A fitted model's guesses for possibly hypothetical materials (not first-principles results)

We ran ML-r2SCAN on Mg6FeGa2(20-21) in No. 189 and found that its adsorption energy of H by r2SCAN is -0.49 eV.

We ran ML-r2SCAN on MgHgO2 in No. 115 and found that its formation energy is -1.53 eV/atom.

We ran ML-r2SCAN on a dilute Se impurity in face-centered cubic silver and found that its heat of solution from its element is 0.14 eV.

When the (113) surface of Rh8Pd3Ga in P4/mmm is calculated with ML-r2SCAN, the work function is 5.03 eV.

We ran ML-r2SCAN with hybrid band edges on the 4H-SiC/a-Ga0.6Al0.4O1.5 interface (remark: a learned potential made the glass; this method failed a lab check) and found that its electron barrier is -0.46 eV.

When amorphous magnesium silicon titanium oxide (Si/(Mg+Si+Ti) = 0.34, Ti/(Mg+Si+Ti) = 0.08) is calculated with ML-r2SCAN (remark: a learned potential made the glass), the formation energy is -2.95 eV/atom.

When N at the S position in lead(IV) sulfide in No. 164 is calculated with ML-r2SCAN+rVV10 with HSE06 band edges (remark: further charges may be stable), the transition level above valence band (+1/0) is 0.76 eV.

When PdGe on 6H-SiC(0001) is calculated with ML-r2SCAN with HSE06 band edges (remark: this method failed a lab check), the electron barrier is 1.37 eV.

We ran ML-r2SCAN+rVV10 on 1L-SnSe2/W(110) and found that its unrelaxed work of separation is 6.30 J/m².

When PtAsS(100) in No. 198 is calculated with ML-r2SCAN, the work function is 5.05 eV.

When amorphous SiO2/HfO2 with an oxide layer of 75% Tl and 25% In is calculated with ML-r2SCAN (remark: a learned potential made the glass; this method failed a lab check; the HfO2 is largely crystalline), the threshold shift is -1.008 V.

We ran ML-r2SCAN on Er2Pt on GaAs(110) and found that its interface energy is -0.90 J/m².

We ran ML-r2SCAN+rVV10 with HSE06 band edges on I41/amd ScPO4(110) on F-43m ZnSe(110) and found that its valence offset (film less substrate) is -3.41 eV.

When BiSe4 in No. 10 is calculated with ML-r2SCAN+rVV10, the predicted band gap is 0.00 eV.

When Sc2SiS in No. 160 is calculated with ML-r2SCAN, the plasma frequency is 2.96 eV.

When NaSrAs in No. 51 (at 300 kelvin) is calculated with ML-r2SCAN+rVV10, the isotopically pure lattice thermal conductivity is 2.32 W/(m K).

We ran ML-r2SCAN on NaLi5MgTe2S2 in C2/c (temperature: 300) and found that its mean lattice thermal conductivity with one isotope of each element at 300 K by the Boltzmann equation in r2SCAN is 1.58 W/(m K).

We ran ML-r2SCAN on La2Zn3Ga in No. 69 and found that its plasma frequency is 2.92 eV.

We ran ML-r2SCAN+rVV10 with HSE06 band edges on Cr(110) on Sr-ended SrZrO3(101) (orthorhombic perovskite structure) and found that its electron barrier is 1.24 eV.

We ran ML-HSE06 on PrPaC2 in No. 166 (remark: 4f levels left out) and found that its predicted band gap is 0.00 eV.

We ran ML-r2SCAN on amorphous YSiAlON (17 at.% Y, 13.8 at.% Si, 8.7 at.% Al, 49.7 at.% O and 10.9 at.% N) (remark: a learned potential made the glass) and found that its formation energy is -2.99 eV/atom.

We ran ML-r2SCAN on amorphous Te-Zr-O (cation ratio Te:Zr = 51:49) (remark: a learned potential made the glass) and found that its static dielectric constant is 18.6.

We ran ML-r2SCAN on NaLiCa3Si5 in No. 143 and found that its formation energy is -0.41 eV/atom.

We ran ML-r2SCAN with HSE06 band edges on NbIr3 on a 3C-SiC(100) substrate (remark: this method failed a lab check) and found that its electron barrier is 0.76 eV.